Surrogate-model predictions

[ML-predicted r²SCAN+rVV10] I4/mcm TiSb2 (112) on top of Fm-3m BaO (100) (remark: this method failed a lab check: work of separation): work of separation = 0.9 J/m^2
[ML-predicted r²SCAN+rVV10] P-3m1 TiSe2 (0001) on top of Pm-3n V3Sn (111): work of separation = 2 J/m^2
[ML-predicted r²SCAN+rVV10] Fd-3m Si(111) on I-42d SiO2(110): work of separation = 2 J/m^2
[ML-predicted r²SCAN+rVV10] P-6m2 WN (0001) on top of I4/mmm Ca2ZnN2 (001) (remark: this method failed a lab check: work of separation): work of separation = 2.2 J/m^2
[ML-predicted r²SCAN+rVV10] P4/nmm AgLaOS (102) on top of P4mm BaTiO3 (100): work of separation = 1.6 J/m^2
[ML-predicted r²SCAN+rVV10] Cmcm Hf3AlN (010) on top of Fm-3m Cu (100): work of separation = 4 J/m^2
[ML-predicted r²SCAN+rVV10] R-3m Sb (01-15) on top of P63/mmc C (0001): work of separation = 0.2 J/m^2
[ML-predicted r²SCAN+rVV10] P63/mmc Re (0001) on top of P42/mnm GeO2 (100) (remark: this method failed a lab check: work of separation): work of separation = 1.8 J/m^2
[ML-predicted r²SCAN+rVV10] P63/mmc BaAgP (0001) on top of F-43m InSb (111)A: work of separation = 0.9 J/m^2
[ML-predicted r²SCAN+rVV10] R-3m PtCoO2 (0001) on top of P63/mmc Ti2AlN (0001): work of separation = 7.9 J/m^2
[ML-predicted r²SCAN+rVV10] R-3m MgAl2Se4 (0001) on top of P-3m1 BaMg2P2 (0001): work of separation = 0.3 J/m^2
[ML-predicted r²SCAN+rVV10] I4/mcm Nb5Ge3 (211) on top of I4/mcm CoSn2 (101): work of separation = 2.5 J/m^2
[ML-predicted r²SCAN+rVV10] I4/mmm TiH2 (101) on top of P6/mmm HfB2 (10-11): work of separation = 2.8 J/m^2
[ML-predicted r²SCAN+rVV10] P42/mnm MgF2(110) on R-3m YOF(0001): work of separation = 0.8 J/m^2
[ML-predicted r²SCAN+rVV10] P-3m1 Ni2In3 (01-11) on top of P-3m1 CaCd2As2 (0001) (remark: this method failed a lab check: work of separation): work of separation = 1.1 J/m^2
[ML-predicted r²SCAN+rVV10] P63/mmc GaS(0001) on F-43m SiC(111)A: work of separation = 0.7 J/m^2